Approximate values from a learned model (not first-principles results):

formula & symmetry & case & method & remark & E(+/0) - E_VBM [eV] \\
\hline
HgCd2O3 & R-3m & Br on O's site & ML-r2SCAN with HSE06 band edges & further charges may be stable & 1.3 \\